Approximate values from a learned model for real and hypothetical materials (not first-principles results)

ML-GGA-PBEsol run on orthorhombic YNi₂AsN (space group Cmcm) finished: predicted band gap Eg = 0.00 eV
ML-r2SCAN+rVV10 run on glassy SiLaON (28.6 at.% Si, 9.5 at.% La, 42.7 at.% O and 19.2 at.% N) (remark: a learned potential made the glass) finished: ρ = 3.80 g/cm3
ML-r2SCAN+rVV10 with HSE06 band edges run on rhodium(111) in contact with lithium metasilicate-structured lithium metasilicate (100) finished: n-type Schottky barrier = 3.65 eV
ML-HSE06 hybrid DFT run on GaN (space group P63mc), Mg on Ga's site (remark: further charges may be stable) finished: ε(0/-1) − Ev = 0.22 eV
ML-HSE06 on a learned potential's paths run on Sr3Ca2O5 (space group P63/mmc), Sr migration by the vacancy mechanism, charge: 2, path: the easiest finished: migration barrier Em = 1.24 eV
ML-r2SCAN meta-GGA run on Ba6Ta2O11 (space group P1) (remark: without LO-TO splitting) finished: highest phonon wavenumber at q = 0 (without LO–TO splitting) = 762 cm⁻¹
ML-r2SCAN+rVV10 run on Cs3Sc2Cl9 (space group R-3c) finished: electron band mass = 9.5 m_0
ML-r2SCAN meta-GGA run on orthorhombic LaMn (space group Pnma) finished: bare plasma frequency ωpl = 1.79 eV
ML-r2SCAN+rVV10 with HSE06 band edges run on Os(0001) on SrMoO4(112) (scheelite structure) finished: n-type Schottky barrier = 1.23 eV
ML-r2SCAN+rVV10 run on monoclinic Ti₄Tl₄Si₃Sn₆O₂₂(001) surface (space group C2), from the bulk band edges finished: ionization potential = 5.04 eV
ML-r2SCAN meta-GGA run on orthorhombic Ti₃Ta₂Mo (space group Cmmm) finished: bare plasma frequency ωpl = 4.38 eV
ML-r2SCAN meta-GGA run on trigonal NdAcRuH₆ (space group P3m1) finished: E_form = -0.65 eV per atom
ML-r2SCAN meta-GGA run on ScAs on SiGe(110) finished: interfacial energy σ = 1.03 J/m²
ML-r2SCAN meta-GGA run on monoclinic Ca₂Zr₂C₂N (space group C2/m) finished: bare plasma frequency ωpl = 2.51 eV
ML-r2SCAN+rVV10 with HSE06 band edges run on P-3m1 MgBr2(0001) on P-4m2 AlInAs2(100) [zincblende (110)] finished: valence band offset of MgBr₂ with respect to AlInAs₂ = -2.76 eV
ML-r2SCAN+rVV10 with HSE06 band edges run on monolayer MoSi2N4 on Pt3Sn(111) (remark: this method failed a lab check) finished: n-type Schottky barrier = 0.95 eV
ML-r2SCAN+U run on triclinic lithium iron(III) pyrophosphate (LiFeP₂O₇) (space group P-1), (010)-oriented surface finished: ionization potential = 7.39 eV
ML-r2SCAN+rVV10 with HSE06 band edges run on Fm-3m sodium bromide (100)/R-3m RbTmO₂(10-14) (remark: 4f levels left out) finished: valence band offset of NaBr with respect to RbTmO₂ = -1.20 eV
ML-HSE06 hybrid DFT run on monoclinic Ba₂SnCl₈(10-1) surface (space group C2/m), from the bulk band edges finished: ionization potential = 8.16 eV
ML-r2SCAN meta-GGA run on trigonal CsCd₇TcNi₇Cl₇O₄₆ (space group P3) finished: valence-band hole effective mass = 20.5 m_0
ML-r2SCAN+U run on orthorhombic BaSrP₂O₇ (space group Cmcm) (remark: without LO-TO splitting) finished: highest phonon wavenumber at q = 0 (without LO–TO splitting) = 1193 cm⁻¹
ML-r2SCAN meta-GGA run on Y2CdAs2O9 (space group P-31m), (10-12) surface finished: γ_surf = 0.83 J/m²
ML-r2SCAN meta-GGA run on K2Ag3OsF10 (space group Amm2) finished: electron band mass = 13.4 m_0
ML-r2SCAN+rVV10 with HSE06 band edges run on F-43m YNiSb(100)/P2₁/m hafnium triselenide (001) finished: valence band offset of YNiSb with respect to HfSe₃ = 0.57 eV